| crystal | symmetry | case | functional | remark | result |
|---|---|---|---|---|---|
| BaNdGaO₄ | P2₁2₁2₁, no. 19 | K atom occupying a Ba lattice site (KBa) | ML-r²SCAN with HSE06 band edges | further charges may be stable; 4f levels left out | (-/0) thermodynamic transition level above the valence band edge 0.96 eV |
| Sr₂Nb₅O₉ | P4/mmm, no. 123 | - | ML-r²SCAN, from the Fermi surface | - | average plasma frequency 3.08 eV |
| CuMg₁₂BS₁₄ | P1, no. 1 | F atom occupying a S lattice site (FS) | ML-HSE | further charges may be stable | (0/+) thermodynamic transition level above the valence band edge 2.65 eV |
| CdTi₂O₅ | Cmcm, no. 63 | - | ML-r²SCAN | - | directionally averaged lattice thermal conductivity κ_l at 300 K for a monoisotopic composition (Peierls–Boltzmann equation, r2SCAN) 4.0 W/m·K |
| (20-21)-oriented Ba₅Al₅Si surface | P-6m2, no. 187 | - | ML-r²SCAN | - | workfunction 2.37 eV |
| RbC4O4N3H2 | P-1 | - | ML-r²SCAN+rVV10 | - | directionally averaged lattice thermal conductivity κ_l at 300 K for a monoisotopic composition (Peierls–Boltzmann equation, r2SCAN) 1.06 W/m·K |
| NaZnAl₂N₃ | C2/m, no. 12 | - | ML-r²SCAN | - | predicted band gap 2.23 eV |
| Co(0001) on Al2SiO5(001) (andalusite structure) | - | - | ML-r²SCAN+rVV10 with HSE06 band edges | - | n-type Schottky barrier 3.65 eV |
| P-62m CaP(10-10) on Pnma NaMgF3(001) | - | - | ML-r²SCAN+rVV10 with HSE06 band edges | - | VBO (CaP relative to NaMgF₃) 6.85 eV |
| IrRh₃Pb₄ | P2₁/m, no. 11 | - | ML-r²SCAN | - | incompressibility 115 GPa |
| HfPtGa | Pnma | (112) surface | ML-r²SCAN | - | specific surface energy 1.72 J/m2 |
| Zr5Te4 on Si(110) | - | - | ML-r²SCAN | - | interfacial energy σ 0.67 J/m2 |
| MgZnBeO₃ | Pmn2₁, no. 31 | - | ML-r²SCAN | - | predicted band gap 3.48 eV |
| CrHg₈B₃P₁₈ | P3m1, no. 156 | - | ML-HSE06 with spin-orbit coupling | - | predicted band gap 0.25 eV |
| Sc₆Mn₅Rh | Cmmm, no. 65 | - | ML-r²SCAN | - | predicted band gap 0.00 eV |
| Er₅Ga₃ on top of AlGaN₂(000-1) | - | - | ML-r²SCAN with HSE06 band edges | this method failed a lab check; 4f levels left out | n-type Schottky barrier 1.54 eV |